Output of a DFT surrogate for real and hypothetical materials (not simulated directly):

glassy Sb29Ge10Se51S10 by ML-r2SCAN+rVV10 (remark: a learned potential made the glass) -> density (d) 4.73 g/cm³
1L-GeS in contact with Y (0001) by ML-r2SCAN+rVV10 with HSE06 band edges (remark: this method failed a lab check) -> barrier height ΦBn 1.15 eV
glassy 45ZrO2-29SiO2-13HfO2-13MgO (mol%) by ML-r²SCAN (remark: a learned potential made the glass) -> ε(0) 14.4
Mg3Cd2Bi10Pd3O26 (Cm) by ML-r²SCAN -> estimated band gap Eg 1.26 eV
La4CoBi2 (R-3m) by ML-r2SCAN+rVV10 -> K0 46.1 GPa
InGaP2 (110) contacted by YB12 by ML-r2SCAN with HSE06 band edges (remark: this method failed a lab check) -> barrier height ΦBn 0.58 eV
K2MgZr2Se6 (C2/m) by ML-r²SCAN -> electron effective mass 0.90 m₀
B6H16In2N2Se5 (C2/c) by ML-r2SCAN+rVV10 -> electron effective mass 0.96 m₀
Ti7Pt10Ga3 (001) surface (Cm) by an ML model of the study of adsorption in HSE06+D4 (starting from r2SCAN's structures) -> HSE06-D4 adsorption energy of HCOO -2.28 eV
Al2Te3 (001) surface (Cc) by ML-r2SCAN+rVV10 -> surface energy 0.46 J m-2
V2WO8 (P21/m) by ML-r2SCAN+U -> estimated band gap Eg 1.71 eV
glassy Ge16Si24Te60 by ML-r2SCAN+rVV10 (remark: a learned potential made the glass) -> energy of formation 0.05 eV/atom
rock salt-type MgO (110)/Fe (110) interface by ML-r2SCAN+rVV10 with HSE06 band edges -> barrier height ΦBn 2.78 eV
CaTlNi7Sb2 (P42/mcm) by ML-r²SCAN -> estimated band gap Eg 0.00 eV
Hf3Mo2W4S24 (P-31c) by ML-r2SCAN+U -> estimated band gap Eg 0.77 eV
In4SiP8 (I41/a) by ML-r²SCAN -> K0 67 GPa